Sb on amorphous Al2O3 by ML-r2SCAN (remark: a learned potential made the glass) → rigid work of separation 0.23 J/m²
Co1 Sr3 (010) (Cmcm) by ML-r2SCAN+rVV10 → workfunction 2.67 eV
Cu2 F14 I3 Mn1 (P21/c) by ML-HSE06 → clamped-ion dielectric permittivity ε(∞) 2.92
ZnIn2Te4 (100) contacted by Nb4AlC3 (0001) by ML-r2SCAN+rVV10 with HSE06 band edges (remark: this method failed a lab check) → E_c − E_F at the interface 0.92 eV
As2 La1 S8 Y1 (I-4) by ML-r2SCAN (remark: without LO-TO splitting) → highest-frequency Γ mode without LO–TO splitting 399 cm⁻¹
Pd5 Zn3 (Cmmm) by ML-r2SCAN → incompressibility 164 GPa
In0.4375Ga0.5625P0.1875Sb0.8125/In0.25Al0.5625Ga0.1875As0.5625Sb0.4375 heterojunction grown on GaAs0.125Sb0.875(001) by ML-HSE06 + spin-orbit coupling (remark: this method failed a lab check) → VBO (In0.4375Ga0.5625P0.1875Sb0.8125 relative to In0.25Al0.5625Ga0.1875As0.5625Sb0.4375) 0.50 eV
amorphous Ga3Sb4Se79S14 by ML-HSE06 (remark: a learned potential made the glass) → predicted band gap excluding tail states 2.05 eV
Ge3 In5 (I4/mcm), single In ↔ Ge site swap, charge: 0 by ML-r2SCAN → total energy change on exchanging the positions of two nearby atoms 0.20 eV
I4/mcm Nb5Si3(110) on P3121 SiO2(10-11) by ML-r2SCAN+rVV10 with HSE06 band edges (remark: this method failed a lab check) → E_c − E_F at the interface 2.77 eV
C1 O3 Yb1 (100) (Pmmn), from the bulk band edges by ML-HSE06 → ionization potential (IP) 4.62 eV
NdMg2 (110) on top of PbSe (110) by ML-r2SCAN+rVV10 (remark: this method failed a lab check) → work of separation W_sep 1.76 J/m²
ZnCO3 (10-14)/Ge (100) heterojunction by ML-r2SCAN+rVV10 with HSE06 band edges → VBO (ZnCO3 relative to Ge) -3.79 eV
Ba2 Ir1 O6 Pa1 (I4/mmm) by ML-r2SCAN → E_f -2.85 eV atom⁻¹
Al1 Ge1 Na1 (F-43m), Na_i, in the growth that favours it most by ML-r2SCAN with HSE06 band edges (remark: further charges may be stable) → defect formation energy with E_F halfway between the VBM and CBM 1.12 eV
Ca3 Ge1 O2 Se2 (Cmc21) by ML-G0W0 with spin-orbit coupling → predicted energy gap 2.44 eV
Cd1 Cu1 (Pm-3m) by ML-PBEsol → bulk resistivity at room temperature 4.04 micro-ohm cm
Mg1 O3 Sn1 (2-1-16) (R-3) by ML-r2SCAN → surface energy per unit area 1.50 J/m²
Co2 Ge5 La1 Ta1 Y1 (110) (I4/mmm) by ML-r2SCAN → surface energy per unit area 1.39 J/m²
In0.1875Al0.8125As/GaAs on InP(001) by ML-HSE06 + spin-orbit coupling (remark: this method failed a lab check) → CBO (GaAs relative to In0.1875Al0.8125As) -0.52 eV
monolayer GeS on TaN(100) by ML-r2SCAN+rVV10 → unrelaxed W_sep 2.70 J/m²
Au6 O8 Sc1 (Fm-3m) by ML-r2SCAN → Drude plasma frequency 1.87 eV
As2 Na2 V1 (Ibam) by ML-r2SCAN+rVV10 → predicted energy gap 0.00 eV
As3 Co1 Ge3 (100) (P21), from the bulk band edges by ML-r2SCAN → ionization potential (IP) 5.04 eV
Al25 B1 N4 (R-3m) by ML-HSE06 → predicted energy gap 0.00 eV
Cu (111)–single-layer PdSe2 interface by ML-r2SCAN+rVV10 with HSE06 band edges (remark: this method failed a lab check) → E_c − E_F at the interface 0.91 eV
BP (110) contacted by Sr (10-10) by ML-r2SCAN+rVV10 with HSE06 band edges (remark: this method failed a lab check) → E_c − E_F at the interface 1.14 eV
K3 Li1 Mg2 O8 Sn2 (Pca21), temperature: 300 by ML-r2SCAN+rVV10 → κ_L (avg., isotopically pure, 300 K, r2SCAN-BTE) 1.38 W m⁻¹ K⁻¹
Hf1 S3 Y1 (Pnma) by ML-r2SCAN → E_f -2.05 eV atom⁻¹
K3PSeO3 (R3c), (11-20) surface by ML-r2SCAN → ionization potential (IP) 3.69 eV
Ba3RhSe5 (P21/c) by ML-r2SCAN → incompressibility 37.6 GPa
Al1 Ga2 Li4 (11-20) (R3m) by ML-r2SCAN → workfunction 3.86 eV